At 300 K, Ag2MgAs2S6 has an ML-estimated band-gap energy of 1.58 electron-volts.